Machine-learned estimates follow: all values approximate what the named method would give, and none is a calculation or measurement. Some random noise has been added.

Turning to the NiGe/Si (100) interface with substitutional B on the Si site (remark: an idealized interface), the ML-r²SCAN segregation energy (dopant energy at the best interface site minus that inside the semiconductor) amounts to -0.9 eV.
With ML-r²SCAN, the segregation energy for Ta at an interstitial site at the junction of FeGe and Ge (110) (remark: an idealized interface) is -4.6 eV.
With ML-r²SCAN, the interfacial dopant segregation energy for S on a host lattice site at the interface of Ca on Si (100) (remark: an idealized interface) is -4.5 eV.
Evaluating the segregation energy (negative when the best interface site is more stable than a site inside the semiconductor) for an interface between Ga₀.₉Al₀.₁O₁.₅ and Si (100) containing interstitial Li (remark: an idealized interface; a learned potential made the glass) with ML-r²SCAN gives -2.1 eV.
The ML-r²SCAN data give the best-site segregation energy for a single Pd interstitial at the boundary between Ge (110) and a film of Cu (remark: an idealized interface) as about -1.62 eV.
Next is the P_Si substitutional defect placed at the Hf₃Si₂-on-Si (100) interface (remark: an idealized interface), where ML-r²SCAN puts the segregation energy (best interface site versus semiconductor bulk, negative values favour pile-up) at -0.73 eV.
Q: What is the ML-r²SCAN interfacial segregation energy (energy at the preferred interface site, taking the semiconductor interior as zero) for an interstitial Zr atom placed at the Tl (hcp)-on-SiGe (110) interface (remark: an idealized interface)? A: about -1.9 eV.
Note on an interface between ScB₁₂ and Si (100) containing an interstitial Cl atom (remark: an idealized interface): segregation energy (minimum dopant energy over interface sites minus its energy within the semiconductor) with ML-r²SCAN is -4.18 eV.
With exchange and correlation described by ML-r²SCAN, the minimum segregation energy (interface minus semiconductor interior, at the most favourable site) for the SrSi (relaxed from COD 1538529)/SiGe (110) heterointerface hosting an interstitial Au atom (remark: an idealized interface) is about -3.55 eV.
According to ML-r²SCAN, the best-site segregation energy (interface minus semiconductor interior) for a single O interstitial where TaSi₂ (CrSi2 type) meets SiGe (110) (remark: an idealized interface) equals -0.6 eV.
ML-r²SCAN predicts the interfacial dopant segregation energy for interstitial C placed at the Ti₀.₈Zr₀.₂O₂-on-Ge (100) interface (remark: an idealized interface; a learned potential made the glass) to be about -0.23 eV.
Modelling Se on the Si sublattice at the plane of contact between Cr₃Ge and SiGe (100) (remark: an idealized interface) with ML-r²SCAN, one finds that the interfacial dopant segregation energy is -2.04 eV.
Modelling the Pd_i defect at the Al/Si (100) interface (remark: an idealized interface) with ML-r²SCAN, one finds that the segregation energy (best interface site versus semiconductor bulk, negative values favour pile-up) is -2.16 eV.
If ML-r²SCAN is used for interstitial F at the interface of Pt₂Si on SiGe (110) (remark: an idealized interface), the resulting interface segregation energy (lowest-energy interface site minus semiconductor bulk site) is -0.1 eV.
As for interstitial Hf in the interfacial region of Pt₂Si (ThH2 type)/Si (111) (remark: an idealized interface), the dopant segregation energy (positive if the dopant prefers the semiconductor interior to every interface site) with ML-r²SCAN comes out at -2.9 eV.
With exchange and correlation described by ML-r²SCAN, the interface segregation energy for the Pd_i defect at the interface between RhSi and Si (110) (remark: an idealized interface) is about -1.7 eV.
If you need the interfacial dopant segregation energy for one Ti atom in an interstitial position at the interface that Ge (100) forms with NiSi₂ (remark: an idealized interface), ML-r²SCAN gives about -2.33 eV.
